Surrogate-model predictions

Calculations on a nearest-neighbor pair of a N_i interstitial and Zn at an Al site in wurtzite AlN in P63mc with surrogate HSE06 (remark: shallow levels aren't counted) yield a transition level for -1/-2 relative to the VBM of 3.51 eV.
Calculations on F on O's site next to interstitial O in bixbyite In2O3 in Ia-3 with surrogate HSE06 (remark: shallow levels aren't counted) yield a (+1/-1) level measured from the valence band maximum of 1.63 eV.
Calculations on an extra F atom between lattice sites paired with C on the Zr sublattice at nearest-neighbour distance in HfZrO4 in Pc (an ordered alloy) with surrogate HSE06 (remark: shallow levels aren't counted) yield a +2/+1 charge-state transition energy above the VBM of 0.81 eV.
Calculations on N on C's site next to O on C's site in C in Fd-3m with estimated HSE06 (remark: shallow levels aren't counted) yield a +1/0 level relative to the VBM of 2.21 eV.
Calculations on a complex of substitutional As on the O site and La substituting for Hf at nearest-neighbour separation in polar orthorhombic HfO2 with estimated HSE06 (remark: shallow levels aren't counted) yield a location of ε(0/-2) above the valence band edge of 2.84 eV.
With ML-predicted HSE06, we obtain for titanium substituting for indium next to tungsten substituting for indium in zinc-blende InP (remark: shallow levels aren't counted) a +4/+3 charge-state transition energy above the VBM of 0.02 eV.
Calculations on a single Hf atom replacing Al adjacent to a single K interstitial in α-Al2O3 in R-3c with surrogate HSE06 (remark: shallow levels aren't counted) yield a ε(+1/0) − E_V of 6.36 eV.
With estimated HSE06, we obtain for I on N's site next to a vacancy of N in wurtzite GaN in P63mc (remark: shallow levels aren't counted) a ε(+3/+2) referenced to the valence band edge of 1.94 eV.
Calculations on Bi on Si's site next to F on Si's site in diamond cubic Si in Fd-3m with estimated HSE06 (remark: shallow levels aren't counted) yield a E(+2/+1) − E_VBM of 0.34 eV.
Calculations on Ga on the Si sublattice with Nb occupying one Si site as its nearest neighbour in sinoite (Si2N2O) with ML-HSE06 (remark: shallow levels aren't counted) yield a transition level above valence band (-1/-2) of 5.03 eV.
Calculations on the first-neighbour pair formed by K at an interstitial site and Cl at an interstitial site in cubic Y2O3 in Ia-3 with estimated HSE06 (remark: shallow levels aren't counted) yield a +3/+2 level relative to the VBM of 0.07 eV.
Calculations on Ta on Si's site next to Y on Si's site in β-Si3N4 in P63/m with ML-HSE06 (remark: shallow levels aren't counted) yield a (-1/-2) level measured from the valence band maximum of 5.01 eV.